crystal & symmetry & system & functional & remark & result \\
\hline
amorphous SiO2/HfO2 with an oxide layer of Ge & - & - & ML-r²SCAN & a learned potential made the glass; this method failed a lab check; the HfO2 is largely crystalline & threshold shift -0.060 V \\
rhombohedral BaY₇Li₂GeSi₆As₃ & R3m & neutral Y vacancy, at the Y-rich extreme & ML-r²SCAN & - & formation energy 4.52 eV \\